Surrogate-model predictions

At the ML-r²SCAN+rVV10 level, rhombohedral B6As(10-11) with a half-Heusler DyNiSb(110) overlayer shows a work of separation (WoS) of 2.51 J/m^2. According to ML-r²SCAN+rVV10, ilmenite-type CaSnO3(10-14) with a cubic SrHg(110) overlayer (remark: this method failed a lab check: work of separation) has a work of separation (WoS) of 1.72 J/m^2. According to ML-r²SCAN+rVV10, β-BaCu4S3(011) with an orthorhombic YGe(010) overlayer (remark: this method failed a lab check: work of separation) has a work of separation (WoS) of 1.69 J/m^2. At the ML-r²SCAN+rVV10 level, cubic BaNbO3(100) with a MgCu2-type ScNi2(111) overlayer shows a work of separation (WoS) of 2.94 J/m^2. At the ML-r²SCAN+rVV10 level, cubic CaO(100) with a cubic Ir(111) overlayer (remark: this method failed a lab check: work of separation) shows a work of separation (WoS) of 1.16 J/m^2. At the ML-r²SCAN+rVV10 level, Fm-3m CoSi2(110) on Fm-3m Xe(111) (remark: this method failed a lab check: work of separation) shows a work of separation (WoS) of 0.25 J/m^2. At the ML-r²SCAN+rVV10 level, Nb(110) on NbN(110) (rock salt structure) (remark: this method has passed no lab check, and failed one on pairs that react) shows an interfacial cleavage energy of 4.13 J/m^2. According to ML-r²SCAN+rVV10, cubic AlAs(100) with a cubic LaPt2(110) overlayer (remark: this method failed a lab check: work of separation) has a work of separation (WoS) of 2.24 J/m^2. According to ML-r²SCAN+rVV10, face-centered cubic Al(111) with a hexagonal ScB2(10-11) overlayer has a work of separation (WoS) of 2.47 J/m^2. At the ML-r²SCAN+rVV10 level, Os(0001) on LaGaO3(010) (orthorhombic perovskite structure) (remark: this method failed a lab check: a work of adhesion's change between two substrates) shows an interfacial cleavage energy of 2.44 J/m^2. According to ML-r²SCAN+rVV10, CsCl-type VTc(111) with a body-centered cubic Mo(110) overlayer has a work of separation (WoS) of 5.02 J/m^2. At the ML-r²SCAN+rVV10 level, orthorhombic InS(010) with a cubic Si(111) overlayer shows a work of separation (WoS) of 1.94 J/m^2.